crystal, theory, remark, VBM of the first layer relative to the second layer [eV]
In0.125Al0.5625Ga0.3125N/In0.375Al0.625N on GaN(10−10), ML-HSE06+SOC, this method failed a lab check, -0.2